# Neural-network predictions for possibly hypothetical materials (not first-principles results)

Na3LaU2Se6 (C2/m)
functional: ML-r²SCAN+rVV10
density of states effective mass of holes: 5.1 m_e

RaSrMn2Mo2O12 (P312)
functional: ML-r²SCAN+U
density of states effective mass of holes: 3.9 m_e

ordered KCl0.2Br0.8 (I4/m)
functional: ML-r2SCAN
density of states effective mass of holes: 6.2 m_e

Rb2La2HfCuP2O12 (P1)
functional: ML-r2SCAN
density of states effective mass of holes: 9.9 m_e